{"formula": "In2Ga3Co3PbO12", "sg": "P-1", "xc": "ML-r2SCAN+U", "shear modulus μ [GPa]": 51}
{"formula": "Ag2In3ScMg2", "sg": "I4/mmm", "case": "(1 1 0) facet", "xc": "ML-DFT-r2SCAN", "surface energy γ [J/m²]": 0.79}
{"formula": "FeCuGe13Si17", "sg": "Pm", "xc": "ML-DFT-r2SCAN", "free-carrier plasma frequency [eV]": 1.26}
{"formula": "RhYSb4", "sg": "Pbam", "xc": "ML-DFT-PBEsol", "intrinsic resistivity at 300 K [μΩ·cm]": 66}
{"formula": "ScCoRbSe3", "sg": "C2/c", "xc": "ML-r2SCAN+rVV10", "mh [m0]": 1.21}
{"formula": "Al33Ta3SbN37", "sg": "P21", "xc": "ML-DFT-r2SCAN", "ΔHf [eV atom⁻¹]": -1.46}
{"formula": "silver", "case": "dilute Si solute", "xc": "ML-DFT-r2SCAN", "E_sol relative to the pure solute element [eV]": 0.88}
{"formula": "MnMg15S16", "sg": "Im-3m", "xc": "ML-DFT-HSE06", "predicted band gap [eV]": 3.59}